Task: estimate the ML-r2SCAN+rVV10 with HSE06 band edges result for Br_{Se} in AgInP2Se6 (P-31c) (at the chemical potential limit most favorable to the defect) (remark: further charges may be stable).
Answer: formation energy with Fermi level in mid gap 1.10 eV

Q: What does ML-r²SCAN give for LaIr5 on Ge(110)?
A: The interface energy is -0.80 J/m².

Q: What does ML-r²SCAN give for Ca3Cu4Zn2 (C2/m)?
A: The shear modulus is 21.0 GPa.

Q: What does ML-r2SCAN with HSE06 band edges give for Ge (001) covered by Ti3Pt (remark: this method failed a lab check)?
A: The electron barrier is 0.44 eV.

Q: What does ML-r²SCAN give for Be4Mg6O19 (I23)?
A: The bulk modulus is 128 GPa.

Task: estimate the ML-r²SCAN result for glassy Si–Ti–Al–O (27.6 at.% Si, 4.4 at.% Ti, 1.7 at.% Al and 66.4 at.% O) (remark: a learned potential made the glass).
Answer: estimated gap with tail states 3.62 eV

Q: What does ML-r²SCAN give for BaMg2Pd (Cmcm)?
A: The bulk modulus is 32.6 GPa.

Task: estimate the ML model of a learned potential result for glassy Si–Sc–Al–O–N (21.4 at.% Si, 9.6 at.% Sc, 7.3 at.% Al, 48.7 at.% O and 13 at.% N).
Answer: density 2.86 g/cm³

Task: estimate the ML-r2SCAN0 result for Lu4Mg3O9 (P21/c) (remark: without LO-TO splitting).
Answer: highest zone-center phonon 730 cm⁻¹

Q: What does ML-r²SCAN give for BaReSiSb3P (R-3m)?
A: The shear modulus is 33.8 GPa.

Task: estimate the ML-r2SCAN+rVV10 result for K2AuICl6 (I4/mmm).
Answer: electron effective mass 0.40 electron masses

Q: What does ML-r²SCAN give for Mn3SiGe7Mo21 (Cmcm) (remark: without LO-TO splitting)?
A: The highest zone-center phonon is 341 cm⁻¹.